ML-r²SCAN predicts that a (001)-oriented surface of Ga₂Pd (space group Immm, No. 71) has an electron work function of 4.25 eV.
ML-r²SCAN gives Cu₂MnF₆ (space group C2/m, No. 12) a CBM effective mass of 6.5 m0.